{"compound": "non-crystalline Hf–Si–Y–O–N (26.1 at.% Hf, 7.3 at.% Si, 3.3 at.% Y, 46.2 at.% O and 17.1 at.% N)", "method": "ML-r2SCAN+rVV10", "remark": "a learned potential made the glass", "Young's modulus E [GPa]": 143}
{"compound": "non-crystalline Ti₁₇.₃Al₁₅.₈Hf₂.₉O₆₄", "method": "ML-r2SCAN+rVV10", "remark": "a learned potential made the glass", "Young's modulus E [GPa]": 144}
{"compound": "B₅₇N₁₄S₂₉ glass (density 2.965 g/cm³)", "method": "ML-r2SCAN+rVV10", "remark": "a learned potential made the glass", "Young's modulus E [GPa]": 306}
{"compound": "amorphous As12Si6Se82", "method": "ML-r2SCAN+rVV10", "remark": "a learned potential made the glass", "Young's modulus E [GPa]": 12.3}
{"compound": "amorphous Al75C25 oxynitride with 70% N", "method": "ML-r2SCAN+rVV10", "remark": "a learned potential made the glass", "Young's modulus E [GPa]": 201}
{"compound": "amorphous Ta15Y18Sb4Se63", "method": "ML-r2SCAN+rVV10", "remark": "a learned potential made the glass", "Young's modulus E [GPa]": 43.3}
{"compound": "a-FeNiSnMo (atomic ratio Fe:Ni:Sn:Mo = 59:21:11:9)", "method": "ML-r2SCAN meta-GGA", "remark": "a learned potential made the glass; the modulus is about 15% above a fully relaxed glass's", "Young's modulus E [GPa]": 124}
{"compound": "amorphous Ni61Zr18B13Al8 oxide", "method": "ML-r2SCAN+rVV10", "remark": "a learned potential made the glass", "Young's modulus E [GPa]": 109}
{"compound": "non-crystalline SiC:H (34 at.% Si, 17 at.% C and 49 at.% H, density 2.631 g/cm³)", "method": "ML-r2SCAN+rVV10", "remark": "a learned potential made the glass", "Young's modulus E [GPa]": 182}
{"compound": "non-crystalline Al–W–O–N (27.5 at.% Al, 10.7 at.% W, 39 at.% O and 22.9 at.% N)", "method": "ML-r2SCAN+rVV10", "remark": "a learned potential made the glass", "Young's modulus E [GPa]": 149}
{"compound": "non-crystalline Nb₂₀.₅₈La₄.₉₂Ti₄.₃Si₀.₉₂O₆₉.₂₈", "method": "ML-r2SCAN+rVV10", "remark": "a learned potential made the glass", "Young's modulus E [GPa]": 76}
{"compound": "non-crystalline Sn₂₁.₄Al₁₂.₁In₂.₁O₆₄.₃", "method": "ML-r2SCAN+rVV10", "remark": "a learned potential made the glass", "Young's modulus E [GPa]": 142}
{"compound": "amorphous W91B9", "method": "ML-r2SCAN meta-GGA", "remark": "a learned potential made the glass; the modulus is about 15% above a fully relaxed glass's", "Young's modulus E [GPa]": 240}
{"compound": "amorphous Si58Al33Y9 oxynitride with 22% N", "method": "ML-r2SCAN+rVV10", "remark": "a learned potential made the glass", "Young's modulus E [GPa]": 124}
{"compound": "non-crystalline SbS (atomic ratio Sb:S = 68:32)", "method": "ML-r2SCAN+rVV10", "remark": "a learned potential made the glass", "Young's modulus E [GPa]": 26.8}
{"compound": "non-crystalline Ta₁₈.₅Hf₁₁.₈O₆₉.₇", "method": "ML-r2SCAN+rVV10", "remark": "a learned potential made the glass", "Young's modulus E [GPa]": 109}